Machine-learning estimates, not calculations

## Immm Ti3B4(001) on P63/mmc Ti(10-10)
ML-estimated r2SCAN+rVV10 results
work of separation (WoS): 3.9 J m⁻²